AgHgAlTe3 (space group Cm) was studied in ML-HSE, where its predicted lowest direct bandgap equals 0.92 eV.
SbPC$_{3}$S$_{10}$ (space group P4/nbm) was studied in ML-r²SCAN+U+rVV10, where its predicted lowest direct bandgap equals 1.76 eV.
Cs$_{2}$NaAlF$_{6}$ (space group R$\bar{3}$m) was studied in ML-HSE, where its predicted lowest direct bandgap equals 9.20 eV.
Within ML-r²SCAN+rVV10, C$_{22}$H$_{28}$B$_{2}$O$_{4}$ (space group P2/c) is found to have a predicted lowest direct bandgap of 2.93 eV.
NaLi8CuCl10 (space group Pmn21) was studied in ML-r²SCAN+rVV10, where its predicted lowest direct bandgap equals 3.48 eV.
RaZnCrF$_{6}$ (space group P312) was studied in ML-r²SCAN+U, where its predicted lowest direct bandgap equals 1.96 eV.
Within ML-r²SCAN+U, CsCrTeS6 (space group Fm-3) is found to have a predicted lowest direct bandgap of 1.12 eV.
Within ML-HSE, V$_{2}$ZrF$_{6}$ (space group P$\bar{3}$m1) is found to have a predicted lowest direct bandgap of 2.27 eV.
Rb$_{2}$GdYO$_{4}$ (space group P2/m) was studied in ML-HSE, where its predicted lowest direct bandgap equals 4.86 eV.
Fe$_{2}$RhS$_{4}$ (space group P4$_{1}$22) was studied in ML-r²SCAN, where its predicted lowest direct bandgap equals 0.34 eV.
MgSiO$_{4}$ (space group P2/c) was studied in ML-r²SCAN, where its predicted lowest direct bandgap equals 4.34 eV.
Within ML-HSE, Zn2O3 (space group Ia-3) is found to have a predicted lowest direct bandgap of 2.95 eV.
Within ML-HSE, PrGdTa$_{2}$Pt$_{2}$O$_{12}$ (space group P4$_{2}$nm) (remark: 4f levels left out) is found to have a predicted lowest direct bandgap of 3.03 eV.
Within ML-r²SCAN, NaLu(MoO4)2 (space group P21/m) is found to have a predicted lowest direct bandgap of 3.72 eV.
Within ML-r²SCAN+U, Rh$_{4}$HfSi$_{3}$O$_{14}$ (space group P321) is found to have a predicted lowest direct bandgap of 1.75 eV.
Within ML-GW (G0W0@r²SCAN), WFeSe$_{3}$ (space group R$\bar{3}$) is found to have a predicted lowest direct bandgap of 0.66 eV.